{"compound": "strontium disulfide (SrS₂)", "space_group": "I4/mcm, No. 140", "method": "ML-DFT-r2SCAN", "electronic permittivity by r2SCAN": 4.99}
{"compound": "Tl₂MoO₆", "space_group": "P4₂/mnm, No. 136", "method": "ML-DFT-HSE06", "electronic permittivity": 6.42}
{"compound": "Ge₂BaSnS₄", "space_group": "Pmn2₁, No. 31", "method": "ML-DFT-r2SCAN", "electronic permittivity": 8.3}
{"compound": "KLi₈Ta₂V₇As₂O₃₂", "space_group": "P-1, No. 2", "method": "ML-DFT-HSE06", "electronic permittivity": 3.38}
{"compound": "MgCdS₂", "space_group": "P-4m2, No. 115", "method": "ML-DFT-r2SCAN", "electronic permittivity": 4.55}
{"compound": "KH", "space_group": "Cmcm", "method": "ML-r2SCAN and r2SCAN+rVV10", "electronic permittivity": 2.64}
{"compound": "KVO3", "space_group": "C2/c", "method": "ML-r2SCAN and r2SCAN+rVV10", "electronic permittivity": 2.95}
{"compound": "Sr₃Ho₄O₉", "space_group": "R32, No. 155", "method": "ML-DFT-r2SCAN", "electronic permittivity": 3.71}
{"compound": "Sr₂YUS₆", "space_group": "Cm, No. 8", "method": "ML-r2SCAN and r2SCAN+rVV10", "electronic permittivity": 5.66}
{"compound": "Mg(HTeO₃)₂·4H₂O", "space_group": "C2/c, No. 15", "method": "ML-r2SCAN and r2SCAN+rVV10", "electronic permittivity": 2.90}
{"compound": "La5Ta2O12", "space_group": "C2/m", "method": "ML-DFT-r2SCAN", "electronic permittivity by r2SCAN": 4.81}
{"compound": "CuTiPS₅", "space_group": "P6₃, No. 173", "method": "ML-DFT-r2SCAN", "electronic permittivity": 8.00}
{"compound": "GdGeSbO₆", "space_group": "P321, No. 150", "method": "ML-HSE06, on the structure from r2SCAN+rVV10", "electronic permittivity in HSE06": 3.66}
{"compound": "TiZn₁₆Sn₇Ge₈P₃₂", "space_group": "P-1, No. 2", "method": "ML-DFT-r2SCAN", "electronic permittivity by r2SCAN": 11.0}
{"compound": "CaScCuSe₃", "space_group": "Cmcm, No. 63", "method": "ML-DFT-HSE06", "electronic permittivity": 7.44}
{"compound": "K6Rb9B5S15", "space_group": "P21/c", "method": "ML-DFT-HSE06", "electronic permittivity": 3.09}
{"compound": "Ca2AlO3F", "space_group": "P4/nmm", "method": "ML-DFT-r2SCAN", "electronic permittivity": 3.09}
{"compound": "Th₂PN₂H", "space_group": "Cmcm, No. 63", "method": "ML-DFT-HSE06", "electronic permittivity": 8.1}
{"compound": "Li₃Zn₂Be₂Al₃S₁₀", "space_group": "P1, No. 1", "method": "ML-DFT-r2SCAN", "electronic permittivity": 4.45}
{"compound": "Ca₂CuO₂F₂", "space_group": "I4/mmm, No. 139", "method": "ML-PBEsol+U", "electronic permittivity": 4.65}
{"compound": "NaLiFe₂Cl₈", "space_group": "P2₁/c, No. 14", "method": "ML-DFT-r2SCAN", "electronic permittivity by r2SCAN": 3.05}
{"compound": "K2Ni3Te4", "space_group": "Fddd", "method": "ML-DFT-HSE06", "electronic permittivity": 8.2}
{"compound": "CsDy₅S₈", "space_group": "C2/m, No. 12", "method": "ML-DFT-r2SCAN", "electronic permittivity by r2SCAN": 5.13}
{"compound": "CaHfN₂", "space_group": "R-3m, No. 166", "method": "ML-DFT-HSE06", "electronic permittivity": 7.21}
{"compound": "KPa₃O₈", "space_group": "P2₁/c, No. 14", "method": "ML-DFT-r2SCAN", "electronic permittivity": 4.47}
{"compound": "KAsO2NH", "space_group": "R-3", "method": "ML-DFT-r2SCAN", "electronic permittivity": 2.61}
{"compound": "Rb3VZn2O6", "space_group": "C2/m", "method": "ML-DFT-HSE06", "electronic permittivity": 3.46}
{"compound": "K₂FeBr₄", "space_group": "I4/mmm, No. 139", "method": "ML-DFT-HSE06", "electronic permittivity": 3.02}
{"compound": "Mg3Ta2O8", "space_group": "Cmce", "method": "ML-DFT-r2SCAN", "electronic permittivity": 3.24}
{"compound": "FBSi₂P₄", "space_group": "I-42m, No. 121", "method": "ML-DFT-r2SCAN", "electronic permittivity by r2SCAN": 9.0}
{"compound": "HoAlTeO6", "space_group": "P4/mmm", "method": "ML-DFT-r2SCAN", "electronic permittivity by r2SCAN": 3.62}
{"compound": "Ba₄CaUZn₆Se₁₄", "space_group": "P-1, No. 2", "method": "ML-r2SCANh", "electronic permittivity": 5.77}